Machine-learning estimates, not calculations

beta-Ga2O3 [C2/m], Mn on Ga's site next to Si on O's site; ML-estimated HSE; E_bind (energy released on pairing) for Mn_Ga^{×} + Si_O^{•••} -> (Mn_Ga–Si_O)^{•••}: 1.86 eV
monoclinic hafnium(IV) oxide [P21/c], C-F pair (C_i–F_i); estimated HSE; E_bind (energy released on pairing) for EF at midgap: 1.55 eV